Approximate values from a learned model (not first-principles results):

Within ML-r2SCAN, the (0001) surface of MnC2 in P63/mmc is found to have a work function of 5.1 eV.
F_O in rubidium perchlorate (RbClO4) in P21/m was studied in ML-HSE06 (remark: further charges may be stable), where its transition level above valence band (+1/0) equals 2.6 eV.
Within ML-r2SCAN+rVV10, the (010) surface plane of lanthanum hafnium nitride LaHf15N8 in Imm2 is found to have a surface energy of 2.2 J/m².
Within ML-r2SCAN, K7Sc7SiHg4S27 in P21/c is found to have an electronic permittivity by r2SCAN of 5.2.
The (0001) surface plane of calcium cadmium selenide Ca4CdSe5 in R3m was studied in ML-r2SCAN+rVV10, where its surface energy equals 0.4 J/m².
Within ML-r2SCAN, the OsSi2P4(010) surface in Cc is found to have an ionization potential of 5.3 eV.
Dilute-limit Si incorporation in fcc aluminum was studied in ML-r2SCAN, where its heat of solution from its element equals 0.7 eV.
Ni_S in potassium nickel protactinium sulfide KNiPaS3 in Cmcm was studied in ML-r2SCAN+rVV10 with HSE06 band edges (remark: further charges may be stable), where its transition level above valence band (0/-1) equals 1.0 eV.
Within ML-r2SCAN, Ag and Cu on each other's sites in AgCuIn2S4 in I-4 (charge: 0) is found to have an energy to exchange two nearby atoms of 0.1 eV.
Within ML-r2SCAN, the (001) surface plane of strontium aluminum tungsten nitride Sr3AlWN5 in Cmcm is found to have a surface energy of 1.0 J/m².
SiAgRhS4 in P-3 was studied in ML-r2SCAN, where its electronic permittivity by r2SCAN equals 10.
Within ML-r2SCAN+rVV10, MgHfO2(OH)2 in P21/c is found to have a mean electron effective mass of 0.9 electron masses.
Within ML-HSE06, ordered Mg0.5Zn0.5Br1.5Cl0.5 in P21 is found to have an electronic permittivity of 3.0.
Within ML-HSE06, SrV2O2F8 in P-1 is found to have an electronic permittivity of 2.5.
Within ML-r2SCAN, the (0001) surface plane of BaAlO(BO3) in P-6 (from the bulk band edges) is found to have an ionization potential of 5.1 eV.
P2/c GdTaO4(11-1) on R3m InGaZnO4(11-20) was studied in ML-r2SCAN+rVV10 with HSE06 band edges (remark: 4f levels left out), where its valence offset (film less substrate) equals -0.6 eV.